These calculated values have been blurred a little, so none is exact.

System: the Hf_{Y}–Hf_{Y} complex in cubic yttria; functional: approximate PBE0; (0/-1) level relative to the valence band maximum: 5.6 eV.
In approximate r²SCAN+rVV10 with HSE06 band edges, the Ev(bottom layer) - Ev(top layer) associated with a bilayer with MoS2 on top of Cu2WS4 (remark: this method failed a lab check: barrier for holes) is about -0.3 eV.
The approximate hybrid DFT (HSE06) functional places the metastable (-1/-2) level relative to the valence band maximum for the V_{Sc}–Al_{Sc} complex in cubic scandia (No. 206) at about 1.8 eV.
At the approximate hybrid DFT (HSE06) level, the impurity segregation energy (interface minus bulk Si0.75Ge0.25) for interstitial lithium at the interface of Si0.75Ge0.25 grown on (001)-oriented silicon (1.69×10¹⁴ atoms/cm²) (remark: the alloy is an ordered stand-in) is 0.04 eV.
Property: metastable (+3/+2) level relative to the valence band maximum; system: the N_{O}–Mg_{In} complex in bixbyite indium(III) oxide (No. 206); approximate PBE0 value: about 0.90 eV.
This section concerns the Si0.5Ge0.5/Si(111) heterojunction with Pb on an interfacial Ge or Si site (0.65×10¹⁴ atoms/cm²) (remark: the alloy is an ordered stand-in), whose solute segregation energy ΔE_seg referenced to a bulk-like site in Si in approximate DFT (r2SCAN) is -0.13 eV.
